Calculated results with some random noise added

approximate r2SCAN run on Si, Te_Si with a neighbouring V_Si, q = 0, diamond-cubic, unpaired electrons: 2 (remark: If the spin changes on the way, to 0 unpaired electrons, the barrier in r2SCAN could be as low as 1.95 eV; If the spin changes on the way, to 0 unpaired electrons, the barrier in HSE06 could be as low as 1.97 eV) finished: migration barrier (in all three dimensions) = 1.67 eV
approximate HSE06 run on InGaAs2 (P-4m2), Na migration by the interstitial mechanism, ordered zinc-blende, charge +1 finished: migration energy (within the (0 0 1) plane) = 0.96 eV
approximate r2SCAN run on C (Fd-3m), He migration by the interstitial mechanism, diamond-cubic, charge 0 finished: kinetic barrier to long-range diffusion (in all three dimensions) = 2.56 eV
approximate HSE06 run on rutile SnO2, La on Sn moving with a neighbouring V_Sn in the -5 charge state (remark: The guest and the vacancy have formal charges of one sign, so they may repel, and be kept together only by the definition) finished: migration barrier (along [0 0 1]) = 3.89 eV
approximate r2SCAN run on HfO2 (P21/c), tungsten migration by the vacancy mechanism, monoclinic, on Hf's site, paired with a vacancy of Hf, charge -2 (remark: The r2SCAN search in the smaller supercell gave a path whose top lies 0.2 eV above this path's highest saddle in that same cell) finished: rate-limiting migration barrier (along [0 0 1]) = 3.22 eV
approximate HSE06 run on TiO2 (I41/amd), mobile interstitial Na, q = +1, anatase finished: migration barrier (in all three dimensions) = 0.76 eV
approximate r2SCAN run on Ni, Co on Ni moving with a neighbouring V_Ni, fcc finished: migration enthalpy (in all three dimensions) = 1.24 eV
approximate r2SCAN run on InP (F-43m), Ca on In moving with a neighbouring V_In, q = -4, zinc-blende (remark: The guest and the vacancy have formal charges of one sign, so they may repel, and be kept together only by the definition) finished: migration energy (in all three dimensions) = 1.85 eV
approximate r2SCAN run on GeO2, interstitial Pd atom [0], rutile finished: migration enthalpy (along [0 0 1]) = 0.43 eV
approximate r2SCAN run on ZrO2 (P21/c), interstitial Zn atom carrying total charge +2, monoclinic finished: hopping barrier for long-range diffusion (within the (1 0 0) plane) = 2.14 eV
approximate r2SCAN run on bixbyite In2O3, interstitial Cu [+2], unpaired electrons: 1 finished: migration enthalpy (in all three dimensions) = 0.64 eV
approximate r2SCAN run on CdTe (F-43m), La(i) in the +3 charge state, zinc-blende (remark: The lowest form's or the saddle's largest moves, in the smaller cell and then in HSE06, add up to over 0.8 Å, so HSE06's value is less sure) finished: rate-limiting migration barrier (in all three dimensions) = 0.69 eV